{"compound": "Hf5MnSn2", "space_group": "I4/mcm", "method": "ML-r2SCAN", "modulus of rigidity (G) [GPa]": 54}
{"compound": "Ni₂B/β-Ga₂O₃(001) stack", "method": "ML-r2SCAN", "γ_int [J/m2]": 1.9}
{"compound": "Al₇W₈RuO₃₂", "space_group": "Cm", "method": "ML-r2SCAN+U", "modulus of rigidity (G) [GPa]": 134}
{"compound": "amorphous Si63La37 oxide", "method": "ML-HSE06", "remark": "a learned potential made the glass", "predicted E_g including tail states [eV]": 5.8}